We used a machine-learned model to estimate what the named method would give for every value below; these are not calculations or measurements. Some random noise has been added.

According to ML-HSE06, the binding energy (positive if they attract) (between neutral defects) for Be on Si's site next to interstitial W in zinc-blende SiGe (F-43m, an ordered alloy) equals about 1.47 eV.
Question: For strontium replacing calcium paired with a gold interstitial in cubic CaF2, what is the association energy for neutral pair from neutral constituents (isolated defects minus complex) in ML-HSE06? Answer: 0.9 eV.
We report the ML-r2SCAN dopant segregation energy for the V (bcc)/Si(110) heterointerface hosting germanium at a site normally held by Si (remark: an idealized interface) as 0.2 eV.
For diamond cubic Si (Fd-3m) containing an interstitial scandium atom attached to the vacancy-dopant cluster GeV (remark: all defects neutral), the ML-HSE06 interstitial trapping energy is 3.2 eV.
The entry for the NiAl(110)-on-LaScO₃(100) (orthorhombic perovskite structure) interface carrying 6.6e14 atoms/cm² of magnesium (remark: this method failed a lab check: a work of adhesion's change between two substrates) records the ML-r2SCAN+rVV10 relaxed separation work (lower of the values for leaving the impurity on the film or on the substrate) as 1.35 J m-2.
The entry for an overlayer of Rh(111) on IrO₂(101) (rutile structure) with silicon at an areal density of 4.1 nm^-2 at the buried interface (remark: not checked against measurements) records the ML-r2SCAN relaxed film-substrate work of separation as 1.7 J m-2.
